Estimates, from a fitted model

For each compound: ML-estimated atomic volume [Å³]; ML-estimated bulk modulus [GPa]; ML-estimated formation enthalpy [eV/atom]; ML-estimated shear modulus [GPa]
Sr<sub>3</sub>Pd<sub>4</sub>Si<sub>4</sub>: 21.0 80 -0.77 38.5
BrKO<sub>2</sub>: 19.42 20 -0.82 10.0
Er<sub>7</sub>Mo<sub>3</sub>: 25.0 69 -0.03 30.5
W0.8V0.2Se2: 20.1 54 -0.62 34.3
AlH<sub>4</sub>C<sub>6</sub>O<sub>2</sub>NCl<sub>4</sub>: 15.72 10 -0.60 5.9
FeSiNbO<sub>6</sub> (#136): 11.01 170 -2.64 85
Sr<sub>5</sub>Nb<sub>0.85</sub>Ta<sub>0.15</sub>N<sub>5</sub>: 19.08 78 -1.07 35.3
Er<sub>10</sub>H<sub>4</sub>O<sub>19</sub>Rb<sub>4</sub>: 13.90 90 -3.11 50
CsTiOF3: 16.88 33 -3.38 18.5
Ba2CuSO2: 20.4 68 -2.18 31.2
PGa<sub>2</sub>Ni: 15.31 110 -0.43 53
MgAg<sub>2</sub>GeS<sub>4</sub>: 22.1 58 -0.66 17.3
Yb<sub>2</sub>CuSb<sub>3</sub>: 24.9 64 -0.76 27.0
Li<sub>5</sub>CoHO<sub>4</sub>: 9.24 58 -1.82 35.8
Cu2Ta: 13.64 180 -0.01 80
LiBaPS4: 24.1 30 -1.38 15.1
AlTe (#12): 30.0 27 -0.53 13.7
Pr<sub>2</sub>TiZnO<sub>6</sub>: 12.18 160 -3.28 72
B4AlTa3: 10.72 260 -0.66 179
KNd<sub>2</sub>Ag<sub>3</sub>Se<sub>5</sub>: 25.7 47 -1.28 22.2
CaReH4O6F: 11.46 35 -1.76 17.5
CuBa5Se4Cl4O12: 19.42 41 -2.09 18.2
KAlOF2: 12.00 100 -3.44 73
FeTeH6C2Br3: 16.69 11 -0.28 5.6